Surrogate-model predictions

Task: estimate the ML-r2SCAN+rVV10 result for I-4 Zr3Te(101) on P63/mmc Hf(10-11).
Answer: work of separation 2.9 J m-2

Task: estimate the ML-r2SCAN+rVV10 result for RuAl(110) on monoclinic tungsten trioxide-structured WO₃(010) (remark: this method failed a lab check: a work of adhesion's change between two substrates).
Answer: work of separation 1.2 J m-2

Q: What does ML-r2SCAN+rVV10 give for Cu₂GeS₃(010) [Cc] on top of GeS(001) [Pnma]?
A: The work of separation is 0.5 J m-2.

Q: What does ML-r2SCAN+rVV10 give for Co₂FeAl(110) [Fm-3m] on top of Ag(111) [Fm-3m]?
A: The work of separation is 2.8 J m-2.

Task: estimate the ML-r2SCAN+rVV10 result for Bi₂Te₂S(0001) [R-3m] on top of ZrO₂(101) [P4₂/nmc].
Answer: work of separation 0.3 J m-2

Task: estimate the ML-r2SCAN+rVV10 result for ZrTe₂(0001) [P-3m1] on top of ZnSe(111)B [F-43m] (remark: this method failed a lab check: work of separation).
Answer: work of separation 0.4 J m-2

Q: What does ML-r2SCAN+rVV10 give for I4mm BaSrTi2O6(100) [perovskite (110)] on P-4m2 Si3Ge(110) [diamond structure (100)]?
A: The work of separation is 1.4 J m-2.

Q: What does ML-r2SCAN+rVV10 give for BaAg₂(011) [Imma] on top of Ni₂Ge(001) [Pnma]?
A: The work of separation is 2.1 J m-2.